Surrogate-model predictions

tetragonal ZrS(001) grown on cubic MgAu(100) | estimated r2SCAN+rVV10 | ideal work of separation: 1.02 J m⁻²
tetragonal Mo5Si3(110) grown on Heusler Co2MnGe(110) | estimated r2SCAN+rVV10 | ideal work of separation: 4.11 J m⁻²